crystal	symmetry	case	method	remark	result
fcc Au	-	dilute Zr impurity	ML-DFT-r2SCAN	-	heat of solution ΔH$_{sol}$ from the pure element -1.84 eV
CrSn$_{2}$PbF$_{8}$	P-4m2	-	ML-DFT-r2SCAN	without LO-TO splitting	top zone-centre optical mode 479 1/cm
Sc$_{4}$Ta$_{4}$TiAsS$_{11}$	P4/mmm	-	ML-r²SCAN+rVV10	-	B$_{0}$ 105 GPa
LaCuSeS	P2$_{1}$/c	point defect V$_{La}$	ML-DFT-HSE06	further charges may be stable	charge-state transition level (+/0) referenced to the VBM 0.15 eV